Machine-learning estimates for materials that may not exist:

* Al1 B2 Ru5 Sn2 (space group #127): ML-r2SCAN imaginary part of the interband dielectric function at 0.75 eV 29
* Co1 Sc1 Ti1 (space group #63): ML-r2SCAN imaginary part of the interband dielectric function at 0.75 eV 36
* Ga2 Mg2 Pd3 (space group #119): ML-r2SCAN imaginary part of the interband dielectric function at 0.75 eV 51
* Ba2ZnIn7 (space group P-4m2): ML-r2SCAN imaginary part of the interband dielectric function at 0.75 eV 30
* Ge1 Mn1 Ti6 (space group #115): ML-r2SCAN imaginary part of the interband dielectric function at 0.75 eV 60
* ZrTi4Pt2 (space group Cmmm): ML-r2SCAN imaginary part of the interband dielectric function at 0.75 eV 50
* Mg1 Pd1 Sn2 (space group #11): ML-r2SCAN imaginary part of the interband dielectric function at 0.75 eV 47
* Re1 Rh4 Zn8 (space group #139): ML-r2SCAN imaginary part of the interband dielectric function at 0.75 eV 40
* Sc4Ir2Pd (space group I4/mmm): ML-r2SCAN imaginary part of the interband dielectric function at 0.75 eV 33
* Y11Mg2Al9Cu14Au3 (space group Pc): ML-r2SCAN imaginary part of the interband dielectric function at 0.75 eV 50
* CaHf3 (space group R-3m): ML-r2SCAN imaginary part of the interband dielectric function at 0.75 eV 47
* Ca1 Cu3 Ga4 (space group #123): ML-r2SCAN imaginary part of the interband dielectric function at 0.75 eV 50
* Ca2RhGe (space group P63/mmc): ML-r2SCAN imaginary part of the interband dielectric function at 0.75 eV 19
* Au2 C1 Hf4 N1 (space group #164): ML-r2SCAN imaginary part of the interband dielectric function at 0.75 eV 38
* Hf3 V1 Y12 (space group #123): ML-r2SCAN imaginary part of the interband dielectric function at 0.75 eV 40
* In1 Sn2 Zn8 (space group #12): ML-r2SCAN imaginary part of the interband dielectric function at 0.75 eV 108
* Al5 Pt2 Sc4 (space group #10): ML-r2SCAN imaginary part of the interband dielectric function at 0.75 eV 58
* Ag4 Au1 Tm1 (space group #51): ML-r2SCAN imaginary part of the interband dielectric function at 0.75 eV 56
* TaNbIn (space group I4mm): ML-r2SCAN imaginary part of the interband dielectric function at 0.75 eV 29
* Al3 Cu4 Ni1 Si2 Y4 (space group #191): ML-r2SCAN imaginary part of the interband dielectric function at 0.75 eV 39
* Ir1 N2 Ni2 Rh1 (space group #69): ML-r2SCAN imaginary part of the interband dielectric function at 0.75 eV 58
* Al1 Be1 Cd5 Lu9 N4 (space group #123): ML-r2SCAN imaginary part of the interband dielectric function at 0.75 eV 22
* As1 N2 Ti1 Zr4 (space group #187): ML-r2SCAN imaginary part of the interband dielectric function at 0.75 eV 40
* Mn2Pd9Sb (space group P4/mmm): ML-r2SCAN imaginary part of the interband dielectric function at 0.75 eV 57